Surrogate-model predictions

Within ML-predicted r2SCAN+rVV10, a hexagonal MgB2 (10-11)/tetragonal BaNb4O6 (001) junction is found to have a work of separation W_sep of 1.31 J/m2.
a hexagonal Er (10-10)/orthorhombic V6Si5 (011) junction was studied in ML-predicted r2SCAN+rVV10, where its work of separation W_sep equals 3.19 J/m2.
Within ML-predicted r2SCAN+rVV10, a CuPd (110)/scheelite-type CaMoO4 (001) stack (remark: this method failed a lab check: a work of adhesion's change between two substrates) is found to have a work of separation W_sep of 0.74 J/m2.
Within ML-predicted r2SCAN+rVV10, Fm-3m YH2(110) on P4/mmm TiAl(101) is found to have a work of separation W_sep of 2.09 J/m2.
Within ML-predicted r2SCAN+rVV10, a tetragonal FePt (001)/trigonal SrSb2O6 (11-20) junction (remark: this method failed a lab check: work of separation) is found to have a work of separation W_sep of 2.97 J/m2.
Within ML-predicted r2SCAN+rVV10, a cubic ScB12 (100)/hexagonal InN (10-10) junction (remark: this method failed a lab check: work of separation) is found to have a work of separation W_sep of 2.48 J/m2.
a trigonal BaMg2Sb2 (0001)/cubic LiZnN (110) junction was studied in ML-predicted r2SCAN+rVV10, where its work of separation W_sep equals 1.14 J/m2.
Within ML-predicted r2SCAN+rVV10, a Zr (0001)/Mo-terminated A15-type Mo3Si (110) stack (remark: this method has passed no lab check, and failed one on pairs that react) is found to have a work of separation W_sep of 4.44 J/m2.
Within ML-predicted r2SCAN+rVV10, a tetragonal V3B2 (201)/cubic Co2MnGa (110) junction is found to have a work of separation W_sep of 5.19 J/m2.
Within ML-predicted r2SCAN+rVV10, a cubic CoSi (111)/orthorhombic SrY2O4 (100) junction (remark: this method failed a lab check: work of separation) is found to have a work of separation W_sep of 0.95 J/m2.
a hexagonal MoN (11-20)/rhombohedral Ba3P2O8 (0001) junction was studied in ML-predicted r2SCAN+rVV10 (remark: this method failed a lab check: work of separation), where its work of separation W_sep equals 1.29 J/m2.
Within ML-predicted r2SCAN+rVV10, TiAl(101) on TaSi2(10−11) (C40 structure) (remark: this method has passed no lab check, and failed one on pairs that react) is found to have a work of separation W_sep of 3.38 J/m2.
an orthorhombic Ga (111)/orthorhombic SrZnO2 (001) junction was studied in ML-predicted r2SCAN+rVV10 (remark: this method failed a lab check: work of separation), where its work of separation W_sep equals 1.47 J/m2.
an orthorhombic Mo2C (010)/cubic LaPb3 (110) junction was studied in ML-predicted r2SCAN+rVV10, where its work of separation W_sep equals 2.39 J/m2.
Within ML-predicted r2SCAN+rVV10, a hexagonal Pt2Si3 (0001)/tetragonal WSi2 (110) junction is found to have a work of separation W_sep of 3.22 J/m2.
Within ML-predicted r2SCAN+rVV10, an orthorhombic Cr3C2 (100)/monoclinic Al2O3 (100) junction (remark: this method failed a lab check: work of separation) is found to have a work of separation W_sep of 1.75 J/m2.